FrTlTe [P4/nmm] | ML-r²SCAN+rVV10 | electron effective mass along c 0.9 m0